Approximate values from a learned model for real and hypothetical materials:

| compound | symmetry | system | theory | remark | result |
|---|---|---|---|---|---|
| Cu(001) on TiSi(210) (FeB structure) | - | - | ML-r2SCAN+rVV10 | this method failed a lab check | ideal work of separation 3.0 J/m^2 |
| amorphous Zn69Ge16La15 oxide | - | - | ML-r2SCAN | a learned potential made the glass | DC dielectric constant 14 |
| HfPd₆Si (hafnium palladium silicide) | P4/mmm | - | ML-r2SCAN | - | bare plasma frequency ω_pl 2.7 eV |
| FeAs₂(101) (Pnnm)/BaSnO₃(100) (Pm3̄m) stack | - | - | ML-r2SCAN+rVV10 with HSE06 band edges | - | valence band step from BaSnO₃ to FeAs₂ 2.2 eV |
| monoclinic CaGa₂O₄ | - | Si_Ga center | ML-HSE06 | further charges may be stable | transition level ε(+1/0) measured from the VBM 5.0 eV |
| Co6NiRh | Amm2 | - | ML-r2SCAN | - | compression modulus 219 GPa |
| HfTi3O8 | P-1 | Th on O's site | ML-HSE06 | further charges may be stable | transition level ε(+1/0) measured from the VBM 3.6 eV |
| a-Si–As–Sb–Se–S (29 at.% Si, 12 at.% As, 21 at.% Sb, 29 at.% Se and 9 at.% S) | - | - | ML-r2SCAN+D3 | a learned potential made the glass | energy of formation -0.1 eV per atom |
| Cu₂Mg₇S₈ (copper magnesium sulfide) | P6̄m2 | (0001) facet | ML-RPBE | - | adsorption energy of atomic hydrogen at the GGA-RPBE level 1.3 eV |
| VCu₄Zr intermetallic | Cmmm | - | ML-r2SCAN | - | shear modulus G 55 GPa |
| amorphous SiO₂/HfO₂ interface modified by an oxide layer of 50 at.% Mg and 50 at.% Sm on a cation basis | - | - | ML-r2SCAN | a learned potential made the glass; this method failed a lab check; the HfO2 is largely crystalline | shift in threshold voltage -0.43 V |
| Sc₄Hf₃O₁₂ (scandium hafnium oxide) | P1̄ | Cl_O center | ML-HSE06 | further charges may be stable | transition level ε(+1/0) measured from the VBM 5.1 eV |
| Bi₃In on a-HfO₂ | - | - | ML-r2SCAN | a learned potential made the glass; this method failed a lab check | effective work function 4.2 eV |
| a-Ga–Ge–S (22 at.% Ga, 35 at.% Ge and 43 at.% S) | - | - | ML-r2SCAN+D3 | a learned potential made the glass | energy of formation -0.3 eV per atom |
| CuZn(110) on rock salt-type LiF(110) | - | - | ML-r2SCAN+rVV10 | this method failed a lab check | ideal work of separation 0.5 J/m^2 |
| MgCoFe₄O₈ (magnesium cobalt iron oxide) | R3m | (112̄0) facet | ML-r2SCAN+U | - | IP 5.5 eV |
| amorphous Be0.7Ta0.3O1.45 on GaN | - | - | ML-r2SCAN with hybrid band edges | a learned potential made the glass; this method failed a lab check | conduction band step from GaN to Be₀.₇Ta₀.₃O₁.₄₅ 1.9 eV |
| Al(111) on B-terminated aluminium diboride-type ScB₂(0001) | - | - | ML-r2SCAN+rVV10 | this method failed a lab check | ideal work of separation 3.7 J/m^2 |
| amorphous Co64Si28O8 at 2.482 g/cm³ | - | - | ML-r2SCAN+rVV10 | a learned potential made the glass | formation energy E_f -0.1 eV per atom |
| Ga₀.₅₆₂₅In₀.₄₃₇₅P/In₀.₅Ga₀.₅As₀.₇₅P₀.₂₅ heterostructure, (110) orientation, at the in-plane lattice constant of Ge | - | - | ML-HSE06+SOC | this method failed a lab check | valence band step from In₀.₅Ga₀.₅As₀.₇₅P₀.₂₅ to In₀.₄₃₇₅Ga₀.₅₆₂₅P -0.6 eV |
| Mg₄HgNi₄ intermetallic | I4/mmm | - | ML-r2SCAN | - | bare plasma frequency ω_pl 4.9 eV |
| SrRuPdGe2 | I-4m2 | - | ML-r2SCAN | - | heat of formation -0.6 eV per atom |
| As3 Br4 P1 Sr8 | R3̄m | - | ML-r2SCAN+rVV10 | - | estimated electronic band gap 1.6 eV |
| MnAl2Fe | Pmm2 | - | ML-r2SCAN | - | intrinsic resistivity at 300 K 40 μΩ·cm |
| Hf₃Sc on a-ZrO₂ | - | - | ML-r2SCAN | a learned potential made the glass | ideal work of separation with unrelaxed surfaces 4.6 J/m^2 |
| As7 Cs14 P8 Sr15 Te3 | P1 | Va_P center | ML-r2SCAN+rVV10 with HSE06 band edges | further charges may be stable | transition level ε(+1/0) measured from the VBM 0.9 eV |
| Re7MnB16 | Pmma | (001) surface | ML-RPBE | - | adsorption energy of atomic oxygen at the GGA-RPBE level -0.2 eV |
| Zn₀.₅Hg₀.₅S/GaAs heterostructure, (001) orientation, at the in-plane lattice constant of GaAs₀.₇₅Sb₀.₂₅ | - | - | ML-HSE06+SOC | this method failed a lab check | valence band step from GaAs to Hg₀.₅Zn₀.₅S -0.9 eV |
| amorphous Zr64Al36 oxide | - | - | ML-r2SCAN+rVV10 | a learned potential made the glass | modulus of elasticity 145 GPa |
| K3BiF8 | C2/c | - | ML-r2SCAN | - | hole effective mass 17 m_0 |
| As1 Mn1 O1 Sc1 | P4/nmm | - | ML-r2SCAN | - | static ε_r 28 |
| a-SiSrHfOx (Si:Sr:Hf = 59:27:14) | - | - | ML-r2SCAN | a learned potential made the glass | DC dielectric constant 8 |